Estimates, from a fitted model

For each compound: ML-estimated Debye temperature [K]; ML-estimated melting point [K]
lutetium silicide (LuSi3): 405 1389
barium antimonide (BaSb3): 172 1081
Ca-In-Ag compound Ca4InAg: 223 980
manganese silver platinum silicide (Mn0.75Ag0.25PtSi): 268 1344
GdOs3B2 [P6/mmm]: 354 2583
YbDyPb: 174 1696
Fe0.9Ga0.1: 404 1466
NdNaSb2: 215 1359
molybdenum arsenide (Mo2As): 373 1842
YCl (yttrium monochloride): 246 1324
GeOHf: 404 1989
Gd-Ho compound Gd0.2Ho0.8: 181 1550
Br2O5: 222 378
Ba-Pd compound BaPd13: 257 1745
Lu3Ge4Pt4 [Immm, #71]: 249 1785
CrGeS3: 293 1226
Cd3As2Te6: 156 796
V2P0.9As0.1C: 710 2267
lutetium iron nickel silicide (LuFe0.92Ni1.08Si2): 386 1722
MnFePtLaAl5N: 396 1558
NaLiMg6TeO6: 539 1791
LaNi2P1.6Ge0.4: 404 1716
Ba0.06Ca0.94Co1.87As2: 273 1411
dysprosium yttrium antimonide (DyYSb): 251 2171
magnesium rhodium telluride (Mg2Rh3Te2): 261 1450
Sn-Bi compound SnBi: 144 520
Ir0.728Rh0.182Se2: 241 1441
Cu-Re compound CuRe3: 406 2341
Mn-In-Pt compound MnInPt: 216 1450
cobalt rhodium hydride (Co4Rh3H12): 489 856
Ti-Ta compound Ti0.92Ta0.08: 316 1697
Zr-Ni-Ga compound Zr3Ni2Ga3: 384 1613